Surrogate-model predictions

Calculations on C migration by the interstitial mechanism in AlN (space group P63mc) (wurtzite, charge 0) with ML-estimated HSE06 yield a long-range migration barrier of 1.91 eV.
Calculations on the Sn_Si-V_Si pair, q = 0 in SiC (space group F-43m) (3C) with ML-estimated HSE06 yield a migration barrier of 6.13 eV.